# Properties predicted by machine learning

- Ba₅Bi₃O(010) slab (space group Fmmm): ML-DFT-r2SCAN surface energy γ 0.43 J/m^2
- NbMoSb (space group P4/nmm), (112) surface: ML-RPBE *OH adsorption energy ΔE from RPBE -1.25 eV